Learned estimates of DFT results for materials that may not exist.

Within ML-r2SCAN+rVV10 with HSE06 band edges, a Te antisite on the S site in Na$_{2}$In$_{2}$Te$_{3}$S in C2 (growth conditions giving the lowest defect formation energy) (remark: further charges may be stable) is found to have a formation energy with the Fermi level at midgap of -0.04 eV.
Within ML-r2SCAN, the (110) face of sodium selenoantimonate in P$\bar{4}$2$_{1}$c is found to have a surface formation energy of 0.25 J/m^2.
Li$_{2}$Ti$_{2}$Fe$_{2}$RhO$_{9}$ in P$\bar{1}$ was studied in ML-r2SCAN+U, where its hole mass equals 14.4 m0.
Cmce CoGe2(110) on R-3m KPrS2(10-14) was studied in ML-r2SCAN+rVV10 with HSE06 band edges (remark: this method failed a lab check; 4f levels left out), where its electron Schottky barrier equals 0.94 eV.